Note: every value here is a machine-learned estimate of the named method's result; none was calculated or measured. Some random noise has been added.

The ML-r²SCAN+rVV10 functional places the relaxed work of separation (impurity left on the energetically preferred surface) for TiN(001) deposited over a sheet density of 3.1e14 manganese atoms per cm² on Al₂O₃(0001) (corundum type) (remark: this method failed a lab check: a work of adhesion's change between two substrates) at 1.6 J/m^2.
For the work of separation for Os(0001) bonded to B-type pentoxide-type Nb₂O₅(111) with 0.38 ML of hydrogen in between (remark: this method failed a lab check: a work of adhesion's change between two substrates), the ML-r²SCAN+rVV10 value is 1.5 J/m^2.
With the ML-r2SCAN functional, the work of adhesion (energy per area to part the interface into relaxed surfaces, leaving the impurity where the energy is lower) for a layer of NiAl(110) on a substrate of rhenium diboride-type ReB₂(112̄0) with 8.0 atoms/nm² of nitrogen sandwiched between them (remark: not checked against measurements) works out to 2.85 J/m^2.
Entry for rock salt-type ZrN(110) coated with Mo(110), with 1.4e15 atoms/cm² of boron at the boundary (remark: this method has passed no lab check, and failed one on pairs that react): ML-r²SCAN+rVV10 relaxed separation work = 4.55 J/m^2.
[ML-r²SCAN+rVV10] The separation energy per unit area (after relaxation, impurity kept on the side that minimizes the energy) for the Au(111)/fluorite-type SrF₂(111) interface with a sheet density of 9.9e14 chlorine atoms per cm² (remark: this method failed a lab check: a work of adhesion's change between two substrates) is 0.40 J/m^2.
Going by ML-r²SCAN+rVV10, the work of separation (relaxed separated slabs minus the joined interface, per unit area, with the impurity on its preferred side) for the Al(111)/B-terminated aluminium diboride-type VB₂(0001) interface with sulfur at a coverage of 3/4 ML (remark: this method has passed no lab check, and failed one on pairs that react) should be 0.3 J/m^2.
The ML-r2SCAN value of the separation energy per unit area (after relaxation, impurity kept on the side that minimizes the energy) for the Li(110)/wurtzite-type ZnO(101̄0) stack with 6.0 atoms of sulfur per square nanometre between the layers (remark: not checked against measurements) is 1.4 J/m^2.
